YZnGe (space group P-6m2), (10-10) surface | ML-DFT-r2SCAN | OH adsorption energy using the regularized-restored SCAN (r²SCAN) functional: -2.42 eV
TaW (space group Pm-3m), (100) surface | ML-DFT-r2SCAN | DFT-r2SCAN adsorption energy of atomic hydrogen: -0.99 eV
(110) monoclinic CoPtGa2Te6 surface (space group C2/m, No. 12) | an ML model of the study of adsorption in HSE06 (starting from r2SCAN's structures) | E_ads of OH (HSE06): 0.58 eV
MgZr3N4 (space group Cmmm), (100) surface | an ML model of the study of adsorption in HSE06 (starting from r2SCAN's structures) | E_ads of NH3 (HSE06): -0.68 eV
(01-1) triclinic Rh2Si3Se7S surface (space group P1, No. 1) | ML-RPBE | DFT (RPBE) adsorption energy for O*: 0.59 eV
(151) orthorhombic Ti11Ru4Ga9 surface (space group Cmmm, No. 65) | ML-RPBE | DFT (RPBE) adsorption energy for H*: -0.99 eV
(100) tetragonal PuTa2Mo3 surface (space group P4/mmm, No. 123) | ML-RPBE | CO adsorption energy (RPBE): -2.28 eV
(101) tetragonal AlGa2N2O surface (space group P4/mmm, No. 123) | an ML model of the study of adsorption in HSE06 (starting from r2SCAN's structures) | E_ads of OH (HSE06): -0.53 eV
(010) orthorhombic RaAg2Fe surface (space group Cmcm, No. 63) | an ML model of the study of adsorption in HSE06 (starting from r2SCAN's structures) | sulfur adsorption energy calculated with the HSE06 hybrid functional: -2.12 eV
(02-21) rhombohedral Mg3NiRuSe2 surface (space group R3m, No. 160) | ML-RPBE | DFT (RPBE) adsorption energy for H*: -0.58 eV
(10-11) rhombohedral K2Y2S3 surface (space group R-3m, No. 166) | ML-RPBE | DFT (RPBE) adsorption energy for C*: 3.51 eV
(001) tetragonal MgRh3O6 surface (space group I41/amd, No. 141) | ML-RPBE | DFT (RPBE) adsorption energy for Cl*: -0.50 eV